ML-RPBE gives the (110) surface of PbS (lead sulfide) (Fm-3m, No. 225) an O adsorption energy (RPBE) of 1.92 eV.
ML-r2SCAN gives GaHf8N4(110) surface (I4/m, No. 87) a work function Φ of 3.48 eV.
ML-r2SCAN predicts that Cu with Cr in solid solution (400 K) has a grain-boundary segregation free energy ΔG_seg of -0.32 eV.
ML-r2SCAN predicts that Ba2RaTm6O12 (Im-3m) (remark: without LO-TO splitting) has a top zone-centre optical mode of 655 cm⁻¹.
ML-PBEsol+U predicts that Li6TaTe4I3 (R3, No. 146) has a static relative permittivity of 6.24.
ML-r2SCAN predicts that Ca2Mo2C3 (C2/m, No. 12) has an incompressibility of 114 GPa.
ML-r²SCAN and r²SCAN+rVV10 gives CsK3ScIn3Se8 (P2_1/m, No. 11) a static relative permittivity of 11.2.
ML-r²SCAN with HSE06 band edges gives the ZnS(110)–Ta3Au interface (remark: this method failed a lab check) an n-type Schottky barrier of 1.24 eV.
ML-r²SCAN with hybrid band edges predicts that the CaO/4H-SiC interface (remark: a learned potential made the glass; this method failed a lab check) has a ΔE_c (CaO relative to 4H-SiC) of -0.60 eV.
an ML model of the study of adsorption in HSE06+D4 (starting from r²SCAN's structures) gives the (10-17) surface of Y3AlGa12O24 (R-3) a hydrogen adsorption energy E_ads at the HSE06-D4 level of -0.47 eV.
ML-r2SCAN gives Al2In5P7 (Pmn2_1, No. 31) an orientation-averaged linear expansion coefficient α(300 K) of 4.7 ppm/°C.
ML-r²SCAN+rVV10 gives Rh(001) on top of valentinite-type Sb2O3(100) (remark: this method failed a lab check) a work of separation W_sep of 1.16 J/m².